# Properties predicted by machine learning (not first-principles results)

According to ML-hybrid DFT (HSE06), YIn₅Se₇ (space group Pmmn) has a predicted VBM–CBM gap of 0.4 eV. According to ML-hybrid DFT (HSE06), GdMg(CO3)2 (space group R-3) has a predicted VBM–CBM gap of 5.5 eV.